## CdGeP2 (space group P-1), Mg on Ge's site
an ML model of the study of a defect (r2SCAN+rVV10, against HSE06's band edges) results
remark: further charges may be stable
defect's formation energy in mid-gap, under the growth that favours it: 1.35 eV

## Cd4TeSe3 (space group Pmm2)
ML-r2SCAN meta-GGA results
shear modulus: 14.9 GPa

## a-Fe70Sc30
ML-r2SCAN meta-GGA results
remark: a learned potential made the glass; the modulus is about 15% above a fully relaxed glass's
Young's modulus: 94 GPa

## In2Pb2O7 (space group Fd-3m)
ML-r2SCAN meta-GGA results
remark: without LO-TO splitting
top optical phonon: 684 cm-1

## melt-quenched amorphous SiO2-La2O3-HfO2 (molar ratio 56.6:15.6:27.7)
ML-r2SCAN+rVV10 results
remark: a learned potential made the glass
Young's modulus: 84 GPa

## Ra2CoZrO6 (space group Fm-3m)
ML-HSE06 hybrid DFT results
predicted band gap: 2.32 eV

## amorphous SiO2–W3Al interface
ML-r2SCAN meta-GGA results
remark: a learned potential made the glass; this method failed a lab check
effective work function: 4.09 eV

## amorphous Hf41Zr32Si27 oxide
ML-r2SCAN with HSE06's shift results
remark: a learned potential made the glass; this method failed a lab check
predicted Tauc gap: 5.46 eV

## NiSi(001) [Pnma]/AlSb(111)B [F-43m] interface
ML-r2SCAN+rVV10 with HSE06 band edges results
remark: this method failed a lab check
electron barrier: 1.05 eV

## β-Al0.25Ga1.75O3/β-Al1.25In0.25Ga0.5O3 on β-Al0.75In0.5Ga0.75O3(001)
an ML model of a dielectric-dependent hybrid + spin-orbit coupling results
remark: this method failed a lab check
hole barrier from the first layer into the second: 0.25 eV

## CaBe7Te2Se6 (space group R3m)
ML-r2SCAN+rVV10 results
mean linear thermal expansion at 300 K: 8.0 ppm/K

## As(0001) [R-3m] covered by Sb(01-15) [R-3m]
ML-r2SCAN+rVV10 results
remark: this method failed a lab check
work of separation: 0.39 J/m²

## GaAs–AlGaAs (43.75% Al) heterointerface, pseudomorphic on InP(110)
ML-HSE06 + spin-orbit coupling results
remark: this method failed a lab check
electron barrier from the first layer into the second: 0.42 eV

## CuIrF6 (space group R-3)
ML-r2SCAN meta-GGA results
static permittivity: 7.6

## β-Al0.75In0.25GaO3–β-Al0.5In0.5GaO3 heterointerface, pseudomorphic on β-In0.25Ga1.75O3(010)
an ML model of a dielectric-dependent hybrid + spin-orbit coupling results
remark: this method failed a lab check
electron barrier from the first layer into the second: -0.56 eV

## LiTaO2 (space group P6_3/mmc), Cl-on-O substitution (ClO)
ML-HSE06 hybrid DFT results
remark: further charges may be stable
transition level above valence band (+1/0): 1.93 eV

## amorphous As82Sn14Ga4 oxide
ML-r2SCAN+rVV10 results
remark: a learned potential made the glass
formation energy: -1.54 eV/atom

## CaIn2Te4 (space group I-4)
ML-r2SCAN+rVV10, without spin-orbit coupling, over all directions results
mean electron mass: 0.47 m_e

## GeO (space group Pc), temperature: 300
ML-r2SCAN meta-GGA results
mean lattice thermal conductivity with one isotope of each element at 300 K by the Boltzmann equation in r2SCAN: 7.2 W/(m K)

## Sr(001) on Si-ended Mo3Si(110) (A15 structure)
ML-r2SCAN+rVV10 results
remark: this method failed a lab check
work of separation: 1.75 J/m²

## AlV4SiGe3Rh3 (space group C2), (10-1) surface
ML-r2SCAN meta-GGA results
work function: 4.37 eV

## BP(110) [F-43m] covered by Rh(111) [Fm-3m]
ML-r2SCAN+rVV10 results
remark: this method failed a lab check
work of separation: 3.66 J/m²

## Li2Y2MgHfZr3O8 (space group Cm)
ML-r2SCAN meta-GGA results
energy of formation: -2.84 eV/atom

## (BrH4)3P3Te6Br3H3·H2Te (space group P2_1)
ML-r2SCAN+rVV10 results
hole mass: 1.37 m_e

## melt-quenched amorphous Ge48Se27Te18Si7
ML-r2SCAN+D3 results
remark: a learned potential made the glass
predicted gap without tail states: 1.23 eV

## PbGeS2 (space group P21/m)
ML-r2SCAN+rVV10 results
mean lattice thermal conductivity with one isotope of each element at 300 K by the Boltzmann equation in r2SCAN: 1.93 W/(m K)

## UCu4S2I2O8 (space group P-1)
ML-HSE06 hybrid DFT results
predicted band gap: 1.51 eV

## VNi4P16 (space group C2/c)
ML-r2SCAN meta-GGA results
shear modulus: 93 GPa

## Ba3VO5 (space group I4/mcm)
ML-HSE06 hybrid DFT results
predicted band gap: 2.44 eV

## YPS (space group P4/nmm)
ML-r2SCAN meta-GGA results
mean linear thermal expansion at 300 K: 13.0 ppm/K

## Ba2MnIrFe2 (space group P-4m2)
ML-r2SCAN+rVV10 results
plasma frequency: 1.83 eV

## KLiO (space group Cmce), (112) surface
ML-r2SCAN meta-GGA results
surface energy: 0.43 J/m2